Estimates from a network trained on simulations for possibly hypothetical materials (not calculations).

ML-r2SCAN+rVV10 run on K2SbScSe4 (P2/m) finished: estimated minimum direct band gap with spin-orbit coupling = 1.59 eV
ML-r2SCAN+rVV10 run on YCeN2I (P2_1/m) finished: estimated minimum direct band gap with spin-orbit coupling = 1.52 eV
ML-r2SCAN+rVV10 run on NdRbTe11Se9 (C2/c) (remark: 4f levels left out) finished: estimated minimum direct band gap with spin-orbit coupling = 0.85 eV
ML-HSE06 run on Ca4Sb2S (I-42d) finished: estimated minimum direct band gap with spin-orbit coupling = 1.75 eV
ML-HSE06 run on In(SAuN)F (Pnma) finished: estimated minimum direct band gap with spin-orbit coupling = 2.11 eV
ML-r2SCAN run on La2HfN2O2 (I4/mmm) finished: estimated minimum direct band gap with spin-orbit coupling = 1.18 eV
ML-HSE06 run on MoWSeS3 (P3m1) finished: estimated minimum direct band gap with spin-orbit coupling = 1.14 eV
ML-HSE06 run on AgCoCs2H6 (P-3m1) finished: estimated minimum direct band gap with spin-orbit coupling = 3.65 eV